Predictions of a model fitted to DFT for real and hypothetical materials:

* Ag2S2O (space group P-1, #2): ML-HSE estimated band gap 0.91 eV
* Y2Al3Fe3N8 (space group Cm, #8): ML-HSE estimated band gap 2.06 eV
* Al2Ge3P9Se5 (space group C2221): ML-HSE estimated band gap 0.35 eV
* NdInO3 (space group P21/m): ML-HSE (remark: 4f levels left out) estimated band gap 3.62 eV
* CaAgSeF (space group Cc, #9): ML-DD-RSH-CAM with spin-orbit coupling estimated band gap 2.83 eV
* CaGd4Bi4O13 (space group C2/m, #12): ML-HSE estimated band gap 3.06 eV
* BaHfGe2O7 (space group C2): ML-HSE estimated band gap 5.57 eV
* Sr2GeO4 (space group R-3, #148): ML-HSE estimated band gap 5.10 eV
* CoCuSe12F4 (space group P4_2cm, #101): ML-DD-r2SCANH estimated band gap 1.96 eV
* SrB2O4 (space group Cc, #9): ML-HSE estimated band gap 7.09 eV
* ordered RuTe0.5S1.5 (space group P2_1, #4): ML-HSE estimated band gap 1.27 eV
* Ba2Y2S5 (space group P2_1/m, #11): ML-HSEsol estimated band gap 2.46 eV